Rough figures, taken from calculations and perturbed at random.

Entry for Ta migration by the interstitial mechanism in ZnS (F-43m, zinc-blende, charge +2, unpaired electrons: 3) (remark: If the spin changes on the way, to 1 unpaired electrons, the barrier in r2SCAN could be as low as 1.21 eV; If the spin changes on the way, to 1 unpaired electrons, the barrier in HSE06 could be as low as 1.48 eV): approximate DFT-HSE06 migration energy (Em) for three-dimensional transport = about 1.4 eV.
The short answer is that the approximate HSE06+SOC (Ansatz) electron Schottky barrier shift ΔφBn for As substituting for Si in plane 3 (site 3, 4 Si neighbors) at the a-Y0.33Si0.67/Si interface, sample 4 is -0.53 eV.
With approximate r2SCAN+rVV10 with HSE06 band edges, the barrier height for holes going from Bi2Te2Se to MoO3 for Bi2Te2Se(0001) (R-3m) on top of MoO3(100) (Pnma) is about 3.1 eV.
For the (−/0) level's depth below the conduction band minimum for a nearest-neighbor Si_B–Mg_B pair in hexagonal BN (remark: the host may rearrange around Mg_B–Si_B(-1)), the approximate DFT-HSE06 value is about 1.52 eV.
At the approximate r2SCAN+rVV10 level, the Wad (unrelaxed) for a PdBi2 contact to 1L-Sb2Te3 is about 0.13 J m-2.
The approximate DFT-r2SCAN E(impurity at interface) − E(impurity in bulk Si) for interstitial H at the Si0.75Ge0.25/Si(001) interface (impurity sheet density 1.69×10¹⁴ cm⁻²) (remark: the alloy is an ordered stand-in) is about 0.01 eV.
For the barrier height for electrons going from GaAs to In0.25Ga0.75As for the In0.25Ga0.75As-on-GaAs(001) heterointerface, the approximate DFT-r2SCAN value is about -0.33 eV.
The table lists the approximate r2SCAN (VASP, relaxed, force limit: 0.1, k points: 4, spin orbit: False) bulk-to-site segregation energy for Sn for Si in plane 1 (site 1, with 3 Ti, 2 Ge and 1 Si as neighbours) at a contact of amorphous Ti0.62(Si,Ge)0.38 on Si0.5Ge0.5, sample 3 as -0.63 eV.
